Surrogate-model predictions

wurtzite GaN, interstitial Lu, q = +3; estimated HSE06; migration barrier: 1.61 eV